Rough figures, taken from calculations and perturbed at random.

Question: For interstitial F next to interstitial O in diamond-cubic Ge (Fd-3m), what is the complex binding energy (positive means attraction) for neutral defects in approximate HSE06? Answer: about 1.1 eV.
The table lists the approximate r2SCAN with HSE06 band edges n-type Schottky barrier for a EuSi2 contact on diamond (100) (remark: this method failed its lab check) as about 4.9 eV.
The approximate r2SCAN+rVV10 with HSE06 band edges data give the conduction-band edge of Mo0.25W0.75Te2 above that of MoSeS for a bilayer with Mo0.25W0.75Te2 on top of MoSeS as about 0.44 eV.
Here the complex binding energy (positive means attraction) for neutral defects for Cl incorporated on the Te sublattice complexed with Cl incorporated on the Te sublattice in zinc-blende ZnTe (remark: the host may rearrange around Cl_Te–Cl_Te(0)) is given by approximate HSE06 as about 1.05 eV.
The approximate HSE06 result for the complex binding energy (positive means attraction) for neutral defects of N incorporated on the O sublattice complexed with Be incorporated on the Ga sublattice in beta-Ga2O3 (#12) is 0.64 eV.
As for migration of the Ag_Al–Va_Al pair in fcc Al (#225), the vacancy formation energy (VFE) with approximate r²SCAN comes out at about 0.94 eV.
Modelling Sr incorporated on the Hf sublattice complexed with La incorporated on the Zr sublattice in monoclinic ordered Hf0.5Zr0.5O2 (#7, ordered arrangement of the alloy atoms) with approximate HSE06, one finds that the (-3/-1) CTL above the VBM is 1.49 eV.
For Pt migration by the vacancy mechanism in Co (P63/mmc, hcp, on Co's site, paired with a vacancy of Co), the diffusivity activation energy E_A expected from approximate r²SCAN is about 2.3 eV.
Note that the approximate r²SCAN complex binding energy (positive means attraction) for (Va_Si–H_i)⁰ formed from Va_Si⁻¹ + H_i⁺¹ for a H interstitial defect complexed with a vacant Si site in 4H-SiC (remark: v_Si–H_i can rearrange into a lower defect; v_Si can rearrange into a lower defect) is 4.09 eV.
Here the migration barrier for 3D percolation for migration of the Be interstitial in zinc-blende ZnS (#216, charge state +2) is given by approximate r²SCAN as 1.0 eV.
In the approximate r²SCAN description of Si incorporated on the Al sublattice complexed with Cl incorporated on the O sublattice in corundum (Al2O3) (remark: some electrons of Si_Al(-2) may be the host's own), the complex binding energy (positive means attraction) for (Cl_O–Si_Al)⁻¹ formed from Cl_O⁺¹ + Si_Al⁻² is 1.66 eV.
In the case of Pnma NiGe(101) on P42/mnm GeO2(110) (remark: this method failed a lab check: a barrier's change between two metals on one substrate), the n-type Schottky barrier from approximate r2SCAN+rVV10 with HSE06 band edges is 0.34 eV.
